Properties predicted by machine learning for possibly hypothetical materials (not simulated directly).

[ML-DD-RSH-CAM] Ag2AlGaS4 (space group I-4), vacancy on the S sublattice (VS) (remark: further charges may be stable): transition level above valence band (0/-1) = 2.71 eV
[ML-r2SCAN with HSE06 band edges] IO9V2Y (space group Pbcm), vacancy on the O sublattice (v_O) (remark: further charges may be stable): transition level above valence band (0/-1) = 3.28 eV
[ML-r2SCAN with HSE06 band edges] Sr4SiTeSe (space group Cc), F on Te's site (remark: further charges may be stable): transition level above valence band (0/-1) = 1.44 eV
[ML-DD-RSH-CAM] K3Pu2Se6Y (space group C2/m), vacancy on the Y sublattice (VY) (remark: further charges may be stable): transition level above valence band (0/-1) = 1.03 eV
[ML-DD-RSH-CAM] AlAsBe4Se4 (space group R3m), Ga atom occupying an Al lattice site (GaAl) (remark: further charges may be stable): transition level above valence band (0/-1) = 2.86 eV
[ML-HSE06] C7H12N2O3 (space group P-1), H self-interstitial (H_i) (remark: further charges may be stable): transition level above valence band (0/-1) = 3.53 eV
[ML-r2SCAN with HSE06 band edges] K6O7Si2 (space group P21/c), Ir atom occupying a Si lattice site (IrSi) (remark: further charges may be stable): transition level above valence band (0/-1) = 3.64 eV
[ML-HSE06] magnesium metagermanate (space group R-3), B atom occupying a Ge lattice site (BGe) (remark: further charges may be stable): transition level above valence band (0/-1) = 1.54 eV
[ML-HSE06] MnInSiS4 (space group I-4), In on Si's site (remark: further charges may be stable): transition level above valence band (0/-1) = 0.69 eV
[ML-r2SCAN+rVV10 with HSE06 band edges] HgCd2Te3 (space group Cmc21), Li on Cd's site (remark: further charges may be stable): transition level above valence band (0/-1) = 0.02 eV
[ML-r2SCAN with HSE06 band edges] perovskite LaNO2Zr, Ni atom occupying a Zr lattice site (NiZr) (remark: further charges may be stable): transition level above valence band (0/-1) = 0.75 eV
[ML-r2SCAN with HSE06 band edges] Ba2Cu5S6Y (space group C2), vacancy on the Cu sublattice (VCu) (remark: further charges may be stable): transition level above valence band (0/-1) = 0.04 eV
[ML-HSE06] tin(IV) oxide (space group Pbcn), C atom occupying an O lattice site (CO) (remark: further charges may be stable): transition level above valence band (0/-1) = 3.06 eV
[ML-r2SCAN with HSE06 band edges] Bi2Ca2O5 (space group P21/m), vacancy on the Bi sublattice (VBi) (remark: further charges may be stable): transition level above valence band (0/-1) = 1.52 eV
[ML-HSE06] As4Ge2HgMg (space group I-4), Li atom occupying a Mg lattice site (LiMg) (remark: further charges may be stable): transition level above valence band (0/-1) = 0.00 eV
[ML-HSE06] trisilicon tetranitride (space group Pc), N self-interstitial (N_i) (remark: further charges may be stable): transition level above valence band (0/-1) = 2.79 eV
[ML-r2SCAN with HSE06 band edges] Ca4CuO5 (space group C2/m), vanadium atom occupying a Ca lattice site (remark: further charges may be stable): transition level above valence band (0/-1) = 3.13 eV
[ML-HSE06] ZnGa2S4 (space group I-4), Zn on Ga's site (remark: further charges may be stable): transition level above valence band (0/-1) = 0.53 eV
[ML-DD-RSH-CAM] ZnSnSbAs (space group Cc), Li on Zn's site (remark: further charges may be stable): transition level above valence band (0/-1) = 0.00 eV
[ML-r2SCAN+rVV10 with HSE06 band edges] AsCdGaS (space group R3m), antisite As on the S sublattice (AsS) (remark: further charges may be stable): transition level above valence band (0/-1) = 0.24 eV
[ML-HSE06] Cs2RbTlRh2F12 (space group R3m), Ba on Rb's site (remark: further charges may be stable): transition level above valence band (0/-1) = 3.11 eV
[ML-DD-RSH-CAM] ordered BeTe0.5Se0.5 (space group I-42d), antisite Te on the Be sublattice (TeBe) (remark: further charges may be stable): transition level above valence band (0/-1) = 2.21 eV
[ML-r2SCAN+rVV10 with HSE06 band edges] In2Na5Se4Te4V (space group P-1), vacancy on the Na sublattice (v_Na) (remark: further charges may be stable): transition level above valence band (0/-1) = 0.45 eV
[ML-r2SCAN with HSE06 band edges] GaLi3O6Rh2 (space group R3m), vacancy on the Rh sublattice (VRh) (remark: further charges may be stable): transition level above valence band (0/-1) = 1.31 eV